Estimated by a model fitted to DFT

We ran estimated HSE06 on the Mo_Zr-Zn_Zr pair in monoclinic ZrO2 and found that its binding energy of the pair in charge state +1 is 0.77 eV.